Throughout this document, values are a machine-learned model's estimates of what the named functional would produce, not calculations or measurements. Some random noise has been added.

What does estimated DFT-r2SCAN give for the interface segregation energy (lowest-energy interface site minus semiconductor bulk site) of Na at an interstitial site at the interface between ScCo and silicon(110) (remark: an idealized interface)? -1.4 eV.
The short answer is that the estimated DFT-r2SCAN dopant segregation energy for a single Zn atom replacing Si placed at the Zr5Te4-on-silicon(110) interface (remark: an idealized interface) is -1.72 eV.
Estimated DFT-r2SCAN puts the interfacial segregation energy for an interstitial F atom at an interface site in the Ho0.7Si0.3O1.41N0.16/germanium(001) stack (remark: an idealized interface; a learned potential made the glass) at -2.2 eV.
Applied to an extra N atom between lattice sites sitting between the nickel monoaluminide film and the silicon(110) surface (remark: an idealized interface), estimated DFT-r2SCAN gives the interface segregation energy (referenced to the dopant inside the semiconductor, negative if the best interface site attracts it) as -2.2 eV.
